ordered Mg<sub>0.75</sub>Hg<sub>0.25</sub>SO<sub>4</sub> (space group #115) by ML-r2SCAN → high-frequency dielectric constant ε<sub>∞</sub> (r2SCAN) 2.75
Ruddlesden-Popper Sr<sub>3</sub>Hf<sub>2</sub>O<sub>7</sub>(001) surface (space group #36) by ML-r2SCAN → ionization energy 4.66 eV
Al<sub>0.8125</sub>In<sub>0.1875</sub>As<sub>0.75</sub>P<sub>0.25</sub>/Al<sub>0.625</sub>Ga<sub>0.375</sub>As<sub>0.4375</sub>Sb<sub>0.5625</sub> interface, strained to InP (001) by ML-HSE06 + spin-orbit coupling (remark: this method failed a lab check) → CBO (second layer − the first layer) 0.45 eV
Pb<sub>2</sub>NiSrO<sub>6</sub> (space group #160) by ML-HSE06 (remark: without LO-TO splitting) → highest-frequency Γ mode without LO–TO splitting 615 cm⁻¹
LaHfNbO5 (space group Pca21) by ML-r2SCAN+rVV10 → hole effective mass 1.20 m0
CuZn (110)/corundum-type In<sub>2</sub>O<sub>3</sub> (0001) stack by ML-r2SCAN+rVV10 (remark: this method failed a lab check) → interfacial cleavage energy 1.35 J m-2
GaAs/Hg<sub>0.1875</sub>Zn<sub>0.375</sub>Mg<sub>0.4375</sub>S interface, strained to GaAs (001) by ML-HSE06 + spin-orbit coupling (remark: this method failed a lab check) → VBO (first layer − the second layer) 1.62 eV
Rb<sub>4</sub>U<sub>3</sub>Si<sub>4</sub>O<sub>17</sub> (space group #12), Nb at the U position (NbU) by ML-HSE06 (remark: further charges may be stable) → (+1/0) defect level above the top of the valence band 1.24 eV